Estimates for ideal, clean interfaces

Formula, Theory, Remark, Work of separation [J/m²]
orthorhombic BaH2(100) grown on orthorhombic Ag3PS4(010), ML-estimated r2SCAN+rVV10, -, 0.9
I4/m Hf5Te4(110) on Fd-3m MgSc2S4(100), ML-estimated r2SCAN+rVV10, this method failed a lab check: work of separation, 0.8
cubic NiAl(110) grown on cubic Co2MnSi(110), ML-estimated r2SCAN+rVV10, -, 4.3
cubic Ir(111) grown on orthorhombic YFeO3(110), ML-estimated r2SCAN+rVV10, this method failed a lab check: work of separation, 1.8